# A fitted model's guesses for known or invented materials (not first-principles results)

Calculations on amorphous HfLaTiOxNy (Hf:La:Ti = 58:26:16, O:N = 81:19) with ML-r2SCAN (remark: a learned potential made the glass) yield a static relative permittivity ε_r of 23.
Calculations on triclinic C24H32N6O2S4 (space group No. 2) with ML-r2SCAN+rVV10 yield a hole mass of 8 m_e.
Calculations on trigonal Sc3Th6N8 (space group No. 162) with ML-r2SCAN, quasi-harmonic to first order yield an average linear CTE at 300 K (r2SCAN) of 7 ×10⁻⁶ K⁻¹.
Calculations on a neutral vacancy on the O sublattice (V_O) in rhombohedral La6SbO12 (space group No. 148) (O-rich) with ML-r2SCAN yield a formation energy of -0.2 eV.